To the reader: each result here is what a machine-learned model estimates the named functional would give, not a calculation or measurement. Some random noise has been added.

The ML-predicted r2SCAN value of the segregation energy (best interface site versus semiconductor bulk, negative values favour pile-up) for substitutional B on the Ge site at the Ge(001) face beneath a layer of Yb3Ge5 (remark: an idealized interface) is about -0.2 eV.
The short answer is that the ML-predicted r2SCAN segregation energy (final minus initial energy as the dopant leaves the semiconductor interior for the best interface site) for the In-on-Ge substitution located at the Ge(111)/Mo3Ge boundary (remark: an idealized interface) is -1.2 eV.
The segregation energy (final minus initial energy as the dopant leaves the semiconductor interior for the best interface site) that ML-predicted r2SCAN assigns to a single H interstitial at the Si(001) face beneath a layer of NbAl3 (remark: an idealized interface) is -0.6 eV.
Within ML-predicted r2SCAN, the segregation energy (minimum dopant energy over interface sites minus its energy within the semiconductor) for the H_i defect at the interface that Si(001) forms with RuZn3 (remark: an idealized interface) comes to -1.65 eV.
The short answer is that the ML-predicted r2SCAN dopant segregation energy for the Mn interstitial at the interface of Si(001) with an overlayer of HfRu (remark: an idealized interface) is -2.5 eV.
We report the ML-predicted r2SCAN dopant segregation energy for the Se-on-Si substitution located at the SiGe(001)/CoSi2 boundary (remark: an idealized interface) as -1.88 eV.
With exchange and correlation described by ML-predicted r2SCAN, the interfacial segregation energy (energy at the preferred interface site, taking the semiconductor interior as zero) for an interstitial Au atom at the interface that Si(001) forms with Ti2N (remark: an idealized interface) is -2.6 eV.
Result for one Bi atom in place of a host Si atom at an interface site in the Be (hcp)/Si(110) stack (remark: an idealized interface), ML-predicted r2SCAN level, segregation energy per atom (most stable interface position minus a position inside the semiconductor): -1.0 eV.
With the ML-predicted r2SCAN functional, the bulk-to-interface transfer energy (dopant energy at the best interface site minus that in the semiconductor) for Cu at an interstitial site at an interface site in the amorphous Al0.6Ti0.4O1.7/Si(001) stack (remark: an idealized interface; a learned potential made the glass) works out to about -0.10 eV.
The ML-predicted r2SCAN data give the minimum segregation energy (interface minus semiconductor interior, at the most favourable site) for Mo at an interstitial site at the Ge(001) face beneath a layer of Pt5Ga3 (remark: an idealized interface) as -2.19 eV.
